hexagonal Sr(10-11)/cubic AlAs(110) interface
functional: ML-r2SCAN+rVV10
remark: this method failed a lab check
work of separation (WoS): 1.41 J m-2

(031) Sr3Ir surface in Pnma, orthorhombic
functional: ML-DFT (r2SCAN)
WF: 2.63 eV

Ba6PN2F3 in C2/m
functional: ML-r2SCAN+rVV10
estimated band gap: 1.13 eV

(111) MoMg3 surface in Pm-3m, cubic
functional: an ML model of the study of adsorption in HSE06 (starting from r2SCAN's structures)
F adsorption energy (HSE06): -1.90 eV

ZnTe(110)/ZrCr2 interface
functional: ML-r2SCAN with HSE06 band edges
remark: this method failed a lab check
n-type Schottky barrier height: 0.80 eV

rhombohedral Ca2AsI(10-11)/tetragonal AlInP2(112) [zincblende (110)] interface
functional: ML-r2SCAN+rVV10
remark: this method failed a lab check
work of separation (WoS): 0.55 J m-2

Sr0.5Pb0.5Hf0.25Ti0.75O3/PbSnO3 heterojunction (substrate: LaScO3(001))
functional: an ML model of a dielectric-dependent hybrid + SOC
remark: this method failed a lab check
barrier height for electrons going from Sr0.5Pb0.5Hf0.25Ti0.75O3 to PbSnO3: 0.05 eV

LaCo8Zn2 in C2/m, monoclinic
functional: ML-DFT (r2SCAN)
intraband plasma frequency: 3.64 eV